Q: What does ML-r²SCAN give for rhombohedral Sc3RuZn8 (R3m, #160)?
A: The shear modulus is 67 GPa.

Task: estimate the ML-r²SCAN result for the (201) surface plane of tetragonal BrPt2GaSi (P4/nmm, #129).
Answer: workfunction 4.90 eV

Q: What does ML-r²SCAN give for silicon dissolved at low concentration in hexagonal Hf (P63/mmc, #194)?
A: The ΔH_sol (elemental solute reference) is -0.59 eV.

Q: What does ML-HSE06 + SOC give for the junction between In0.375Al0.4375Ga0.1875As and indium phosphide, pseudomorphic on InAs(110) (remark: this method failed a lab check)?
A: The barrier height for electrons going from the first layer to the second layer is -0.03 eV.

Q: What does ML-r²SCAN give for crystalline MoAlN2 on amorphous ZrO2 (remark: a learned potential made the glass; this method failed a lab check)?
A: The metal gate effective work function is 3.65 eV.

Task: estimate the ML-PBEsol+U result for rhombohedral Ga3CaKO6 (R-3c, #167).
Answer: low-frequency dielectric constant 10.6

Task: estimate the ML-r²SCAN result for the (20-1) surface of Y10Hf6Sn4O35 (C2/m) (from the bulk band edges).
Answer: ionisation energy 6.84 eV

Q: What does ML-r²SCAN give for Rb2AlF5 (P4/mmm)?
A: The ion-clamped dielectric constant (r²SCAN) is 1.90.